Estimated by a model fitted to DFT

| crystal | functional | remark | result |
|---|---|---|---|
| NbSi₂(0001) on a Sb₂Se₃(100) substrate | estimated r2SCAN+rVV10 | this method failed a lab check: work of separation | interface separation energy 1.14 J m-2 |
| NbB(001) on a Ba₃In₂O₆(001) substrate | estimated r2SCAN+rVV10 | this method failed a lab check: work of separation | interface separation energy 2.18 J m-2 |
| P63/m Nb3S4(10-10) on Fd-3m YPt2(110) | estimated r2SCAN+rVV10 | - | interface separation energy 2.04 J m-2 |
| SrRuO₃(010) on a PrN(100) substrate | estimated r2SCAN+rVV10 | this method failed a lab check: work of separation | interface separation energy 2.83 J m-2 |
| Co₂FeSi(110) on a CuCl(110) substrate | estimated r2SCAN+rVV10 | this method failed a lab check: work of separation | interface separation energy 1.58 J m-2 |
| Mo₂N(101) on a TiRu(100) substrate | estimated r2SCAN+rVV10 | - | interface separation energy 5.23 J m-2 |
| rock salt-structured HfC(110)/Y(0001) interface | estimated r2SCAN+rVV10 | this method has passed no lab check, and failed one on pairs that react | work of interfacial separation per unit area 4.22 J m-2 |
| R-3m PtTe(0001) on I4/mmm In(001) | estimated r2SCAN+rVV10 | - | interface separation energy 0.72 J m-2 |
| P63/mmc MoTe2(0001) on C2/m SrBi2O4(100) | estimated r2SCAN+rVV10 | - | interface separation energy 0.27 J m-2 |
| rock salt-structured TiC(001)/Cu(111) interface | estimated r2SCAN+rVV10 | this method has passed no lab check, and failed one on pairs that react | work of interfacial separation per unit area 2.45 J m-2 |
| R-3m As(0001) on Cmcm BaPdS2(110) | estimated r2SCAN+rVV10 | this method failed a lab check: work of separation | interface separation energy 0.36 J m-2 |
| Im-3m Nb(110) on P6/mmm LaCu2(10-11) | estimated r2SCAN+rVV10 | - | interface separation energy 2.74 J m-2 |